These calculated values have been blurred a little, so none is exact

approximate hybrid DFT (HSE06) predicts that the Li_i–Zn_Ga center in GaAs has a pairing energy for E_F at the VBM (energy cost of separating the pair) of 0.35 eV. approximate hybrid DFT (HSE06) gives the Ge_Si–Bi_Si center in Si a pairing energy for Bi_Si^{+} + Ge_Si^{0} -> (Bi_Si-Ge_Si)^{+} (energy cost of separating the pair) of -0.24 eV. approximate hybrid DFT (HSE06) predicts that the Mg_Hf–La_Hf center in HfO2 (Pca21, orthorhombic) has an acceptor ionization energy (0/−) of 0.66 eV. approximate hybrid DFT (HSE06) predicts that the O_N–N_B center in h-BN has a (+/0) CTL above the VBM of 1.79 eV. approximate hybrid DFT (HSE06) gives Al on Ga's site next to interstitial N in wurtzite GaN (P63mc) an acceptor ionization energy (0/−) of 2.3 eV. approximate hybrid DFT (HSE06) predicts that the H_i–C_O center in c-In2O3 (remark: C_O–H_i(+7) may not be converged; C_O(+6) may not be converged) has a pairing energy for C_O^{6+} + H_i^{+} -> (C_O-H_i)^{7+} (energy cost of separating the pair) of -1.45 eV.